Surrogate-model predictions

Within ML-estimated r2SCAN+rVV10, Pnma Ni2Ge(001) on R-3 ZnSnF6(01-12) (remark: this method failed a lab check: work of separation) is found to have an ideal work of separation of 0.7 J/m^2.
orthorhombic HfSi2(010) covered by hexagonal MoN(10-10) was studied in ML-estimated r2SCAN+rVV10, where its ideal work of separation equals 3.2 J/m^2.
hexagonal WS2(0001) covered by tetragonal Ta2B(001) was studied in ML-estimated r2SCAN+rVV10 (remark: this method failed a lab check: work of separation), where its ideal work of separation equals 1.4 J/m^2.
hexagonal BaAg5(0001) covered by tetragonal TiAl(101) was studied in ML-estimated r2SCAN+rVV10, where its ideal work of separation equals 2.6 J/m^2.
Within ML-estimated r2SCAN+rVV10, rhombohedral Ni3C(10-14) covered by cubic NbIr3(100) is found to have an ideal work of separation of 4.9 J/m^2.
Within ML-estimated r2SCAN+rVV10, rhombohedral LaAlO3(11-20) covered by cubic NdPt2(110) (remark: this method failed a lab check: work of separation) is found to have an ideal work of separation of 2.1 J/m^2.
cubic HfO2(111) covered by cubic HfW2(111) was studied in ML-estimated r2SCAN+rVV10 (remark: this method failed a lab check: work of separation), where its ideal work of separation equals 2.1 J/m^2.
tetragonal Co2B(211) covered by hexagonal C(0001) was studied in ML-estimated r2SCAN+rVV10, where its ideal work of separation equals 0.2 J/m^2.
cubic LiF(100) covered by rhombohedral TlErS2(0001) was studied in ML-estimated r2SCAN+rVV10, where its ideal work of separation equals 0.2 J/m^2.
tetragonal ZrSiO4(110) covered by hexagonal Ti3Al(10-10) was studied in ML-estimated r2SCAN+rVV10 (remark: this method failed a lab check: work of separation), where its ideal work of separation equals 2.2 J/m^2.
Within ML-estimated r2SCAN+rVV10, cubic LaMg2(110) covered by cubic TiRe(110) is found to have an ideal work of separation of 3 J/m^2.
Within ML-estimated r2SCAN+rVV10, Ca(001) in contact with LiGaO2(100) (remark: this method failed a lab check: a work of adhesion's change between two substrates) is found to have an ideal work of separation of 2.4 J/m^2.
Within ML-estimated r2SCAN+rVV10, tetragonal BaTiO3(100) covered by cubic Fe(110) (remark: this method failed a lab check: work of separation) is found to have an ideal work of separation of 2.1 J/m^2.
Within ML-estimated r2SCAN+rVV10, cubic ZrCoBi(110) covered by tetragonal MgF2(110) is found to have an ideal work of separation of 0.5 J/m^2.
Within ML-estimated r2SCAN+rVV10, hexagonal MgMoN2(0001) covered by cubic ScNi2(111) (remark: this method failed a lab check: work of separation) is found to have an ideal work of separation of 4.1 J/m^2.
Within ML-estimated r2SCAN+rVV10, P42/mnm CrO2(101) on P6/mmm ZrB2(11-20) is found to have an ideal work of separation of 3.2 J/m^2.
Within ML-estimated r2SCAN+rVV10, hexagonal Pt2Si3(10-10) covered by cubic Ta(100) is found to have an ideal work of separation of 4.2 J/m^2.
Within ML-estimated r2SCAN+rVV10, I4/mcm Co2B(110) on Cmc21 Cs2Se3(110) (remark: this method failed a lab check: work of separation) is found to have an ideal work of separation of 1.3 J/m^2.
Within ML-estimated r2SCAN+rVV10, cubic Sr3SnO(100) covered by tetragonal Nb3Si(100) is found to have an ideal work of separation of 2.1 J/m^2.
Within ML-estimated r2SCAN+rVV10, tetragonal CoSn2(101) covered by monoclinic Sr2Ru3O10(100) is found to have an ideal work of separation of 1.2 J/m^2.
tetragonal MgSb2O6(001) covered by tetragonal NbIr(100) was studied in ML-estimated r2SCAN+rVV10 (remark: this method failed a lab check: work of separation), where its ideal work of separation equals 4.9 J/m^2.
orthorhombic Cu3Al(100) covered by cubic TiTc(100) was studied in ML-estimated r2SCAN+rVV10, where its ideal work of separation equals 3.6 J/m^2.
Within ML-estimated r2SCAN+rVV10, tetragonal MnAl(201) covered by hexagonal V2AlC(0001) is found to have an ideal work of separation of 4.4 J/m^2.
Within ML-estimated r2SCAN+rVV10, Pm-3m MgAg(100) on I41/a SrMoO4(001) (remark: this method failed a lab check: work of separation) is found to have an ideal work of separation of 0.8 J/m^2.
W(100) (Pm-3n) covered by cubic ZrIr3(100) was studied in ML-estimated r2SCAN+rVV10, where its ideal work of separation equals 6.2 J/m^2.
orthorhombic GeS(100) covered by cubic LiGa(111) was studied in ML-estimated r2SCAN+rVV10 (remark: this method failed a lab check: work of separation), where its ideal work of separation equals 0.7 J/m^2.
hexagonal Zr(0001) covered by cubic Na(111) was studied in ML-estimated r2SCAN+rVV10, where its ideal work of separation equals 1.2 J/m^2.
P-3m1 PtSe2(0001) on Cmce LaOS(111) was studied in ML-estimated r2SCAN+rVV10 (remark: this method failed a lab check: work of separation), where its ideal work of separation equals 0.5 J/m^2.
Within ML-estimated r2SCAN+rVV10, orthorhombic TaB(001) covered by hexagonal ScB2(10-11) is found to have an ideal work of separation of 6.6 J/m^2.
cubic MgSe2(100) covered by cubic LiGa(110) was studied in ML-estimated r2SCAN+rVV10 (remark: this method failed a lab check: work of separation), where its ideal work of separation equals 1.6 J/m^2.
cubic CuBr(100) covered by cubic Pd3Sn(100) was studied in ML-estimated r2SCAN+rVV10 (remark: this method failed a lab check: work of separation), where its ideal work of separation equals 1.3 J/m^2.
I4/mmm VNi3(101) on P-1 CaGe2O5(010) was studied in ML-estimated r2SCAN+rVV10 (remark: this method failed a lab check: work of separation), where its ideal work of separation equals 2.3 J/m^2.